Properties predicted by machine learning:

Calculations on KFe12Sb6(0001) (P-31m) with an ML model of the study of adsorption in HSE06+D4 (starting from r2SCAN+rVV10's structures) yield an energy of adsorption of CO from the D4-corrected HSE06 hybrid functional of -1.02 eV.